# Surrogate-model predictions for materials that may not exist (not calculations)

Compound & Theory & Remark & Dens. [g cm⁻³] \\
\hline
amorphous Bi50Ta28Al22 oxide & ML-r2SCAN+rVV10 & a learned potential made the glass & 7.6 \\
glassy SiAlBON (26.8 at.% Si, 5.9 at.% Al, 4.5 at.% B, 50.3 at.% O and 12.6 at.% N) & ML-r2SCAN+rVV10 & a learned potential made the glass & 2.4 \\
glassy PSiON (22.9 at.% P, 7.2 at.% Si, 66.4 at.% O and 3.5 at.% N) & ML-r2SCAN+rVV10 & a learned potential made the glass & 2.5 \\
glassy zirconium lanthanum hafnium oxide (La/(Zr+La+Hf) = 0.32, Hf/(Zr+La+Hf) = 0.07) & ML-r2SCAN+rVV10 & a learned potential made the glass & 6.0 \\
amorphous Sb15B21Te64 & ML-r2SCAN+rVV10 & a learned potential made the glass & 5.3 \\
a-Fe-Co-B-Si (11 at.% Co, 8 at.% B and 4 at.% Si, balance Fe) & ML-r²SCAN & a learned potential made the glass & 7.5 \\
glassy zinc zirconium silicon oxide (Zr/(Zn+Zr+Si) = 0.36, Si/(Zn+Zr+Si) = 0.26) & ML-r2SCAN+rVV10 & a learned potential made the glass & 4.6 \\
a-Mg-B-Mo (30 at.% B and 4 at.% Mo, balance Mg) & ML-r²SCAN & a learned potential made the glass & 2.2 \\
amorphous Mg67Ga22Ba11 oxide & ML-r2SCAN+rVV10 & a learned potential made the glass & 3.9 \\
glassy Te-Ga-Ge (16 at.% Ga and 7 at.% Ge, balance Te) & ML-r2SCAN+rVV10 & a learned potential made the glass & 5.5 \\
a-Ca-Zr-Ni-B (32 at.% Zr, 21 at.% Ni and 10 at.% B, balance Ca) & ML-r²SCAN & a learned potential made the glass & 3.8 \\
glassy niobium gallium zirconium oxide (Nb0.81Ga0.11Zr0.08O2.35) & ML-r2SCAN+rVV10 & a learned potential made the glass & 4.3 \\